All results below come from a machine-learned surrogate that estimates what the named method would give; none is a calculation or measurement. Some random noise has been added.

Q: What is the ML-HSE06 complex binding energy for neutral pair from neutral constituents (positive means attraction) for Pt on Si's site next to interstitial Ti in diamond cubic Si (Fd-3m)? A: 2.1 eV.
For Li on Ge's site next to vanadium on Ge's site in zinc-blende SiGe (F-43m, an ordered alloy), the ML-HSE06 binding energy (positive if they attract) (between neutral defects) is about 1.44 eV.
Q: What is the ML-HSE06 binding energy of the complex (neutral defects, positive = bound) for an iron–magnesium defect pair (FeGe–MgGe) in α-germanium? A: about 0.82 eV.
Result for the complex formed by rhenium incorporated on the silicon sublattice and a vanadium interstitial defect in zinc blende Si0.5Ge0.5 (alloy with ordered site occupancy), ML-HSE06 level, binding energy (positive if they attract) (between neutral defects): 2.0 eV.
Note on the vacancy-dopant cluster In2Sb2V in diamond-cubic Ge (Fd-3m): full dissociation energy (cost of separating the cluster into a vacancy and individual dopants, all neutral) with ML-HSE06 is about 4.65 eV.
ML-HSE06 puts the complex binding energy (isolated defects minus complex) for neutral pair from neutral constituents for an O$_{\mathrm{Si}}$-Y$_{\mathrm{Ge}}$ pair in zinc-blende Si$_{0.5}$Ge$_{0.5}$ (F-43m, ordered alloy structure) at 4.24 eV.
